# Values estimated by a neural network for known or invented materials (not first-principles results)

According to ML-r2SCANh, RbSc7Ge8O8S8 (Cm, no. 8) has a predicted band gap of 1.19 eV.